ML-r2SCAN meta-GGA predicts that tetragonal Al24Pt49Au7 (P-4m2, no. 115) has an ε2 at 5 eV excluding the intraband (Drude) term of 6.6.
ML-r2SCAN meta-GGA predicts that hexagonal PdPtAl (P-62m, no. 189) has an ε2 at 5 eV excluding the intraband (Drude) term of 6.4.
ML-r2SCAN meta-GGA gives tetragonal Sc2MnRh9 (P4/mmm, no. 123) an ε2 at 5 eV excluding the intraband (Drude) term of 8.0.
ML-r2SCAN meta-GGA predicts that orthorhombic Ni6Ge5Sn (Cmmm, no. 65) has an ε2 at 5 eV excluding the intraband (Drude) term of 13.
ML-r2SCAN meta-GGA predicts that tetragonal Ti2Zn9Si (P4/mmm, no. 123) has an ε2 at 5 eV excluding the intraband (Drude) term of 11.
ML-r2SCAN meta-GGA gives HfBeGa2 (I4mm) an ε2 at 5 eV excluding the intraband (Drude) term of 13.
ML-r2SCAN meta-GGA predicts that orthorhombic Ta3Cr (Cmcm, no. 63) has an ε2 at 5 eV excluding the intraband (Drude) term of 14.
ML-r2SCAN meta-GGA predicts that tetragonal MnCu3Sb2 (P4mm, no. 99) has an ε2 at 5 eV excluding the intraband (Drude) term of 7.8.